Approximate values from a learned model for possibly hypothetical materials (not simulated directly)

Ge3 La2 Ni4 Pt1 (P-4m2) by ML-DFT-r2SCAN -> opaque-surface solar absorptance α_sol 41 %
Pt2 V1 W1 (P4/mmm) by ML-DFT-r2SCAN -> opaque-surface solar absorptance α_sol 37 %
Cu3 Ga4 Ni1 Y2 (P-4m2) by ML-DFT-r2SCAN -> opaque-surface solar absorptance α_sol 34 %
Ag8 As2 Ru1 Si1 Zn1 (C2/m) by ML-DFT-r2SCAN -> opaque-surface solar absorptance α_sol 41 %